Neural-network predictions for possibly hypothetical materials

ML-r2SCAN+rVV10 gives a-Sr19.7Ta13.5Zr5.4O55.9N5.5 (remark: a learned potential made the glass) a density of 5.97 g/cm³. ML-r2SCAN+rVV10 gives a-Si17.3W12.3B1.2O60.9N8.3 (remark: a learned potential made the glass) a density of 4.14 g/cm³. ML-r2SCAN+rVV10 gives amorphous Sb56Bi21S23 (remark: a learned potential made the glass) a density of 5.96 g/cm³. ML-r2SCAN+rVV10 gives a-Ta19.2Ge6.5Nb3.8O70.5 (remark: a learned potential made the glass) a density of 6.30 g/cm³. ML-r2SCAN+rVV10 predicts that a-Zr19.9Sc12.8Hf2.8O64.5 (remark: a learned potential made the glass) has a density of 5.34 g/cm³. ML-r2SCAN+rVV10 predicts that amorphous germanium-arsenic-tellurium-selenium (22 at.% Ge, 55 at.% As, 14 at.% Te and 9 at.% Se) (remark: a learned potential made the glass) has a density of 4.98 g/cm³. ML-r2SCAN+rVV10 gives amorphous Ta56Mo36Bi8 oxide (remark: a learned potential made the glass) a density of 6.48 g/cm³. ML-r2SCAN+rVV10 gives a-Si29.4B9.8O35.3N25.5 (remark: a learned potential made the glass) a density of 2.44 g/cm³. ML-r²SCAN predicts that amorphous tungsten-titanium alloy (68 at.% W and 32 at.% Ti) (remark: a learned potential made the glass) has a density of 14.30 g/cm³. ML-r2SCAN+rVV10 predicts that amorphous tantalum-selenium-sulfur (2 at.% Ta, 81 at.% Se and 17 at.% S) (remark: a learned potential made the glass) has a density of 3.90 g/cm³. ML-r2SCAN+rVV10 predicts that amorphous Si74Bi26 oxynitride with 31% N (remark: a learned potential made the glass) has a density of 4.28 g/cm³. ML-r2SCAN+rVV10 predicts that a-In29.9Ga6.1Sr4.9O59 (remark: a learned potential made the glass) has a density of 6.35 g/cm³. ML-r2SCAN+rVV10 predicts that amorphous zinc-germanium-arsenic-selenium (10 at.% Zn, 27 at.% Ge, 19 at.% As and 44 at.% Se) (remark: a learned potential made the glass) has a density of 4.66 g/cm³. ML-r2SCAN+rVV10 predicts that a-IGZO (Zn:In:Ga = 87:7:6) (remark: a learned potential made the glass) has a density of 5.62 g/cm³. ML-r2SCAN+rVV10 gives amorphous Al43Ge37Si20 oxide (remark: a learned potential made the glass) a density of 3.31 g/cm³. ML-r2SCAN+rVV10 predicts that a-Si31Zn9.8O33.7N25.4 (remark: a learned potential made the glass) has a density of 3.15 g/cm³. ML-r2SCAN+rVV10 predicts that a-Al17.8Zr13.1Ta4.6O64.5 (remark: a learned potential made the glass) has a density of 4.99 g/cm³. ML-r2SCAN+rVV10 gives (Te$_{0.52}$Zr$_{0.4}$Ge$_{0.08}$)O$_{2}$ glass (remark: a learned potential made the glass) a density of 5.21 g/cm³. ML-r2SCAN+rVV10 gives a-Si35.3Ca3.1O37.6N24 (remark: a learned potential made the glass) a density of 2.66 g/cm³. ML-r2SCAN+rVV10 predicts that amorphous selenium-sulfur (93 at.% Se and 7 at.% S) (remark: a learned potential made the glass) has a density of 4.04 g/cm³. ML-r2SCAN+rVV10 predicts that amorphous Hf30Se49Te21 (remark: a learned potential made the glass) has a density of 7.45 g/cm³. ML-r²SCAN predicts that amorphous Fe48P28Mg16Co8 (remark: a learned potential made the glass) has a density of 5.63 g/cm³. ML-r2SCAN+rVV10 predicts that a-Sc14.8Ta12.8Hf6.1O66.3 (remark: a learned potential made the glass) has a density of 6.80 g/cm³. ML-r2SCAN+rVV10 gives a-Nb20.4Zn5.7Ti5.7O68.2 (remark: a learned potential made the glass) a density of 4.49 g/cm³.